The following values are all machine-learning estimates of the named functional's results, rather than calculations or measurements. Some random noise has been added.

With exchange and correlation described by ML-hybrid DFT (HSE06), the binding energy (positive if they attract) (between neutral defects) for the (Cl_Ge + Ni_Ge) complex in diamond-cubic Ge is 1.6 eV.
Q: What is the ML-hybrid DFT (HSE06) binding energy (positive if they attract) (between neutral defects) for a Ta–Mg defect pair (TaGe–MgGe) in diamond-cubic germanium? A: 2.0 eV.
In the case of the defect in diamond-cubic Ge made by adding interstitial Fe to a vacant site bordered by three Sn in substitutional positions (remark: all defects neutral), the interstitial trapping energy from ML-hybrid DFT (HSE06) is 2.12 eV.
At the ML-hybrid DFT (HSE06) level, the attachment energy (one extra neutral interstitial joining a neutral cluster, positive if bound) for the Zn_i defect trapped by a vacant site bordered by three Be in substitutional positions in Si is 3.3 eV.
[ML-hybrid DFT (HSE06)] The pair binding energy (neutral defects, energy released on pairing) for Ag on Ge's site next to interstitial vanadium in diamond-cubic Ge (Fd-3m) is 1.7 eV.
For Re on Si's site next to interstitial Li in zinc-blende SiGe (F-43m, an ordered alloy), the binding energy (positive if they attract) (between neutral defects) expected from ML-hybrid DFT (HSE06) is 1.4 eV.
The table lists the ML-hybrid DFT (HSE06) pairing energy for neutral pair from neutral constituents (isolated defects minus complex) for an interstitial iron atom next to substitutional hafnium in diamond-cubic Ge (Fd-3m) as 1.1 eV.
ML-hybrid DFT (HSE06) predicts the interstitial trapping energy (energy before capture minus energy after, neutral charge states throughout) for diamond cubic Si (Fd-3m) containing Co at an interstitial site attached to the Ge4V complex to be 3.4 eV.
For reference, the ML-hybrid DFT (HSE06) total vacancy-dopant binding energy for a vacancy whose nearest neighbours include one P and one Al in germanium (Ge) (remark: all defects neutral) is about 2.2 eV.
Here the E_bind for neutral defects (energy cost of separating the pair) for the complex formed by a Ni interstitial defect and an O substitutional in diamond cubic silicon (Fd-3m) is given by ML-hybrid DFT (HSE06) as about 2.0 eV.
Q: What is the ML-hybrid DFT (HSE06) E_bind for neutral defects (positive if bound) for Pd at a substitutional site neighboring Cl at a substitutional site in α-Ge? A: about 1.8 eV.
Our ML-hybrid DFT (HSE06) estimate of the binding energy (neutral defects, positive means attraction) for the Ti–Mg complex (Ti_i–Mg_Ge) in germanium is 1.97 eV.
